Predictions of a model fitted to DFT for real and hypothetical materials (not first-principles results):

At the ML-DFT-r2SCAN level, the (11$\bar{2}$1) surface of trigonal Pt$_2$Sb (#147) shows a WF of 4.82 eV.